ML estimates (not first-principles results).

ML-r2SCAN with HSE06 band edges run on V3Ir/GaAs(001) Schottky contact (remark: this method failed a lab check) finished: electron barrier = 0.69 eV
ML-r2SCAN with HSE06 band edges run on VIr/InGaP2(001) Schottky contact (remark: this method failed a lab check) finished: electron barrier = 0.75 eV
ML-r2SCAN with HSE06 band edges run on Bi/AlN(000-1) Schottky contact (remark: this method failed a lab check) finished: electron barrier = 3.38 eV
ML-r2SCAN with HSE06 band edges run on PtSi/c-BN(110) Schottky contact (remark: this method failed a lab check) finished: electron barrier = 2.72 eV